ML-r²SCAN+D4 gives Y2PtBiP (Pmm2) a density of 8.52 g/cm³.
ML-r²SCAN+rVV10 predicts that PdIn2I8 (#2) has a density of 5.01 g/cm³.